Learned estimates of DFT results for possibly hypothetical materials (not calculations).

compound  space group  functional  remark  result
In$_{0.875}$Ga$_{0.125}$As$_{0.125}$P$_{0.875}$/GaAs, strained to GaSb (001)  -  ML-HSE06 + spin-orbit coupling  this method failed a lab check  electron barrier from the first layer into the second -0.18 eV
Hg$_2$Fe$_2$CrTa$_3$C$_3$  P3m1  ML-r2SCAN  -  plasma frequency 2.38 eV